Estimates for ideal, clean interfaces

hexagonal Hf₂S(0001) on α2-Ti₃Al(0001) | estimated r²SCAN+rVV10 | work of separation 3.96 J/m²
Zr(0001) on ZnO(10−10) (wurtzite structure) | estimated r²SCAN+rVV10 (remark: this method failed a lab check: a work of adhesion's change between two substrates) | work of separation 2.81 J/m²
hexagonal WSe₂(0001) on monoclinic Ga₄GeO₈(201̄) | estimated r²SCAN+rVV10 | work of separation 0.29 J/m²
cubic TiW(111) [bcc (111)] on monoclinic YNbO₄(221̄) | estimated r²SCAN+rVV10 (remark: this method failed a lab check: work of separation) | work of separation 2.36 J/m²